Neural-network predictions for materials that may not exist (not first-principles results):

crystal & symmetry & case & method & heat of solution with respect to the pure elemental solute [eV] \\
\hline
W & Im-3m & dilute Ta solute & ML-r2SCAN & -0.53 \\
Ni & R-3m & dilute Bi solute & ML-r2SCAN+rVV10 & 1.81 \\
Rh & Im$\bar{3}$m & isolated Cu solute atom & ML-r2SCAN & 0.27 \\